Machine-learning estimates, not calculations

Q: What does ML-HSE06 give for Si at a site normally held by Hf directly beside a single As atom replacing O in monoclinic HfO2 (remark: shallow levels aren't counted)?
A: The ε(-1/-3) above the valence band maximum is 5.47 eV.